Calculated results with some random noise added

The Mg_Hf-W_Hf pair in monoclinic HfO2 was studied in approximate HSE06, where its E(-2/-3) − E_VBM equals 4.92 eV.